Estimates for ideal, clean interfaces

Pmc21 AlInN2(010) [wurtzite (10-10)] on P-3m1 BaMg2P2(10-11) / estimated r2SCAN+rVV10 / separation work 1.18 J m-2
PdAs₂ (111) deposited on YZn (111) / estimated r2SCAN+rVV10 / separation work 3.55 J m-2
Ta₂B (211) deposited on MnIr (110) / estimated r2SCAN+rVV10 / separation work 4.77 J m-2
V (100) deposited on YZn (100) / estimated r2SCAN+rVV10 / separation work 3.26 J m-2